Machine-learning estimates, not calculations

estimated HSE06 predicts that Be on Si's site next to O on Si's site in 4H-SiC has a charge-neutral pair binding energy of 2.89 eV.

surrogate HSE06 gives interstitial K next to interstitial vanadium (V, which isn't a vacancy) in wurtzite GaN [P63mc] an E_bind ((K_{i}–vanadium_{i})^{+3} formed from K_{i}^{+1} + vanadium_{i}^{+2}, positive = bound) of -0.65 eV.

ML-estimated HSE06 gives Ba on Hf's site next to interstitial O in monoclinic HfO2 a neutral binding energy of 1.6 eV.

estimated HSE06 gives a single Cr interstitial immediately neighbouring one N atom in an interstitial position in silicon a binding energy at E_F = the conduction band's bottom of 1.89 eV.

surrogate HSE06 gives a complex of Li at a Ga site and Sc replacing a Ga atom in β-Ga2O3 a binding energy (positive if they attract) (Li_Ga(+1) + Sc_Ga(0) → Li_Ga–Sc_Ga(+1)) of 0.16 eV.

ML-estimated HSE06 predicts that a complex of Fe substituting for Si and Hf on the Si sublattice at nearest-neighbour separation in beta-Si3N4 [P63/m] has a pair binding energy for a Fermi level at mid-gap of 0.2 eV.

ML-estimated HSE06 gives Ca in place of one Al atom next to Ga substituting for Al in theta-Al2O3 [C2/m] an energy released by the reaction Ca_Al(-1) + Ga_Al(0) → Ca_Al–Ga_Al(-1) of -0.01 eV.

estimated HSE06 gives the Nb_Zr-Be_i pair in monoclinic ZrO2 a binding energy (positive if they attract) (Nb_Zr(-1) + Be_i(0) → Nb_Zr–Be_i(-1)) of 0.3 eV.